crystal; space group; case; theory; remark; result
interface between Dy2O3 and 4H-SiC; -; -; ML-r2SCAN with hybrid band edges; "a learned potential made the glass; this method failed a lab check; 4f levels left out"; conduction band discontinuity (barrier for electrons) -0.31 eV
HgGa4O7; #15; -; ML-DFT (r2SCAN); -; elastic shear modulus 32.6 GPa
junction between Al0.75Ga0.25As and AlAs0.5625Sb0.4375 on Si0.25Ge0.75(001); -; -; ML-HSE06 + SOC; this method failed a lab check; barrier height for electrons going from Al0.75Ga0.25As to AlAs0.5625Sb0.4375 -0.16 eV
SnGe2O6; P42/mnm; -; ML-DFT (r2SCAN); -; bulk modulus K 235 GPa
C6H14Cl2N2O2Zn; #2; -; ML-r2SCAN+rVV10; -; hole effective mass 8.8 m_0
amorphous Ge–Sb–Te (18 at.% Ge, 21 at.% Sb and 61 at.% Te); -; -; ML-r2SCAN+rVV10; a learned potential made the glass; formation energy 0.03 eV/atom
largely disordered Hf3Be on amorphous HfO2 with 4.5 O/nm² between them; -; -; ML-DFT (r2SCAN); "a learned potential made the glass; this method failed a lab check"; Φ_m,eff 3.54 eV
1L-PtTe2 in contact with Pd(111); -; -; ML-r2SCAN+rVV10 with HSE06 band edges; this method failed a lab check; Schottky barrier height for electrons 1.03 eV
film of Fm-3m KH(100) on F-43m AlAs(111)B, coincidence cell 3; -; -; ML-r2SCAN+rVV10 with HSE06 band edges; -; barrier height for holes going from KH to AlAs -1.43 eV
(010)-oriented Na2Li2B2O5 surface; #63; -; ML-r2SCAN+rVV10; -; E_vac − E_VBM 4.67 eV
RhPd23Al12Te12; #146; -; ML-DFT (r2SCAN); -; elastic shear modulus 30.6 GPa
crystalline NbCo/ZrO2, with 2 O/nm² at the interface; -; -; ML-DFT (r2SCAN); "a learned potential made the glass; this method failed a lab check"; Φ_m,eff 3.90 eV
amorphous Nb42Zr31Y27 oxide; -; -; ML-r2SCAN with HSE06's shift; "a learned potential made the glass; this method failed a lab check"; predicted optical gap E_opt from Tauc extrapolation 4.43 eV
(100)-oriented SrZn2Ge2 surface; #139; -; ML-DFT (r2SCAN); -; surface formation energy 0.67 J/m^2
(110)-oriented Ag2B surface; #140; -; ML-DFT (r2SCAN); -; surface formation energy 0.83 J/m^2
tristrontium tungstate; #2; at T = 300 K; ML-DFT (r2SCAN); -; lattice thermal conductivity κ_l in the absence of isotopic disorder 2.30 W m⁻¹ K⁻¹